Approximate values from a learned model for known or invented materials:

When NdCo2Al in Pmma is calculated with ML-r2SCAN, quasi-harmonic to first order, the mean linear thermal expansion at 300 K by r2SCAN is 12.7 10⁻⁶/K.
We ran ML-r²SCAN on Fr<sub>2</sub>PdCl<sub>2</sub>F<sub>4</sub> in I4/mmm and found that its energy of formation is -2.02 eV/atom.
We ran ML-r2SCAN+rVV10 with HSE06 band edges on the antimony vacancy in TlSbCdGeTe<sub>4</sub> in I-4 (remark: further charges may be stable) and found that its transition level above valence band (0/-1) is 0.00 eV.
We ran ML-r2SCAN+rVV10 on the (01-15) surface of Cs9GaO4 in R3m and found that its surface energy is 0.12 J/m2.
We ran ML-r²SCAN on BaZn<sub>2</sub>Hf<sub>2</sub>O<sub>7</sub> in I4/mmm (T/K = 300) and found that its isotopically pure lattice thermal conductivity is 3.5 W/(m K).
When tricalcium tungstate in P2<sub>1</sub>2<sub>1</sub>2 is calculated with ML-r²SCAN, the bulk modulus is 119 GPa.
When magnesium titanate in R-3 is calculated with ML-r²SCAN, the energy of formation is -3.25 eV/atom.
We ran ML-r2SCAN+rVV10 with HSE06 band edges on a germanium atom occupying an indium lattice site in HgIn<sub>4</sub>P<sub>4</sub>S in R3m (remark: further charges may be stable) and found that its transition level above valence band (0/-1) is 1.39 eV.
We ran ML-r2SCAN+rVV10 with HSE06 band edges on Ti(0001) on LaInO3(100) (orthorhombic perovskite structure) and found that its electron barrier is 0.61 eV.
When a neodymium atom occupying a calcium lattice site in Ca<sub>2</sub>AgBiS<sub>4</sub> in Fmm2 is calculated with ML-HSE06 (remark: further charges may be stable; 4f levels left out), the transition level above valence band (+1/0) is 1.28 eV.
When the (001) surface plane of Y<sub>6</sub>CP<sub>2</sub>Te<sub>3</sub> in C2/m is calculated with ML-RPBE, the adsorption energy of N by RPBE is -1.10 eV.
We ran ML-r2SCAN+rVV10 on silicon hafnium oxynitride glass (Si<sub>0.51</sub>Hf<sub>0.49</sub>O<sub>1.333</sub>N<sub>0.444</sub>) (remark: a learned potential made the glass) and found that its formation energy is -2.77 eV/atom.